Predictions of a model fitted to DFT for known or invented materials (not simulated directly)

With ML-DFT (r2SCAN), we obtain for La4Mg2Ge3Pt2Au (P4/nmm) an intrinsic resistivity at 300 K of 80 μΩ·cm.
Calculations on 1L-WSSe (S side down) in contact with Co (0001) with ML-r2SCAN+rVV10 with HSE06 band edges (remark: this method failed a lab check) yield an electron Schottky barrier of 0.6 eV.